Surrogate-model predictions

P-3m1 ZrTe2(0001) on P-3m1 Mg3Sb2(0001) by ML-r2SCAN+rVV10 (remark: this method failed a lab check: work of separation) -> work of separation 0.56 J/m²
tetragonal RuO₂ (100)/orthorhombic SrSn (111) by ML-r2SCAN+rVV10 -> work of separation 2.09 J/m²
I-42d CuGaSe2(110) on P21/m ZrSe3(001) by ML-r2SCAN+rVV10 -> work of separation 0.32 J/m²
orthorhombic Fe₃Al₂Si₄ (010)/orthorhombic Rh₂O₃ (001) by ML-r2SCAN+rVV10 (remark: this method failed a lab check: work of separation) -> work of separation 4.15 J/m²